Estimates, from a fitted model

Columns: ML-estimated formation enthalpy [eV/atom]; ML-estimated highest phonon frequency [cm-1]; ML-estimated thermal conductivity [W m⁻¹ K⁻¹]; ML-estimated Youngs modulus [GPa]; ML-estimated volume modulus [GPa]
GdSi6 is -0.18 488 7.3 131 97
LiScH4 is -0.52 1452 10.6 98 45.4
tetragonal Sr5C3 (I4/mcm) is -0.09 649 2.50 40.1 34.6
TcGeO4 is -1.78 824 8.7 264 198
YPd2 is -0.85 230 24.0 133 127
zirconium dibromide is -1.54 260 4.42 51 33.1
CoBiPbO5 is -1.16 700 1.77 108 93
Ta2YNO5 is -3.02 934 2.57 245 195
YbY15O24 is -3.96 619 8.0 178 149
Yb4Nb3Sn2Ru6 is -0.44 269 10.4 137 155
cesium tetrabromopalladate(II) is -1.44 240 0.79 13.1 10.6
Na4Ge5O12 is -2.06 896 4.53 99 76
K2CuCl4 is -1.65 324 1.24 20.2 18.2
WSeBr4 is -0.52 337 1.05 18.6 12.1
trigonal Al2Te (P-3m1) is -0.28 364 23.4 53 36.6
YCr2Fe2OF13 is -3.04 716 2.49 95 71
monoclinic MoGe2O5 (C2/m) is -1.85 865 5.0 121 76
Cs2YAgCl6 is -2.20 295 0.481 28.7 25.6
calcium peroxide is -2.26 897 5.5 138 109
LiAgIr2 is -0.05 356 63 186 181
Cs2Se is -1.32 102 0.78 15.3 13.8
cubic OBr (F-43m) is -0.03 693 2.54 13.4 8.6
Sr2GeS4 is -1.64 420 1.34 47.8 39.0
Si2P2O is -1.02 793 11.2 79 45.9